{"formula": "NaLiSiB3", "sg": "P63mc", "case": "temperature: 300", "xc": "ML-r2SCAN", "mean lattice thermal conductivity with one isotope of each element at 300 K by the Boltzmann equation in r2SCAN [W/(m K)]": 9.7}
{"formula": "KHoZr2Sn4Se14", "sg": "P-3m1", "xc": "ML-r²SCAN+rVV10", "energy of formation [eV/atom]": -1.01}
{"formula": "CaCd₂F₆", "sg": "P4₂/mnm", "xc": "ML-r2SCAN", "bulk modulus [GPa]": 82}
{"formula": "BiGa(BO₃)₂", "sg": "C2", "xc": "ML-r²SCAN0", "predicted band gap [eV]": 6.69}
{"formula": "LaRu₂(111) (Fd3̄m)/Ba₃SiO₅(112) (I4/mcm) interface", "xc": "ML-r²SCAN+rVV10 with HSE06 band edges", "remark": "this method failed a lab check", "electron barrier [eV]": 1.66}
{"formula": "K₂AgVF₆", "sg": "R3̄m", "xc": "ML-r²SCAN+U", "energy of formation [eV/atom]": -2.79}
{"formula": "Ba(110)/ZnTiO₃(101̄4)", "xc": "ML-r²SCAN+rVV10 with HSE06 band edges", "electron barrier [eV]": 0.70}
{"formula": "CaAgCrSe₃", "sg": "P2₁/m", "xc": "ML-r2SCAN", "shear modulus [GPa]": 23.1}
{"formula": "BiFe₂ScS₆", "sg": "R3", "xc": "ML-r²SCAN+U", "predicted band gap [eV]": 0.77}
{"formula": "LaTi₃O₆", "sg": "C2/c", "xc": "ML-r2SCAN", "bulk modulus [GPa]": 141}
{"formula": "Im-3m Cs(111) on R-3m AgScO2(0001)", "xc": "ML-r²SCAN+rVV10 with HSE06 band edges", "remark": "this method failed a lab check", "electron barrier [eV]": 1.11}
{"formula": "amorphous lead aluminum zirconium tantalum oxide (Pb₀.₄₅Al₀.₂₅Zr₀.₂₃Ta₀.₀₇O₁.₄₆)", "xc": "ML-r²SCAN with HSE06's shift", "remark": "a learned potential made the glass; this method failed a lab check", "predicted Tauc gap [eV]": 3.38}